1. LiCoV₃O₉ (P2₁2₁2₁): ML-r2SCAN+U effective hole mass 15.0 m_e
2. Rh₂Si₂Se (P2/m): ML-r²SCAN B_0 139 GPa